Crystal, Symmetry, Method, Largest phonon frequency in the Brillouin zone [cm^-1]
B1 La1, Pnma, ML-r²SCAN, 896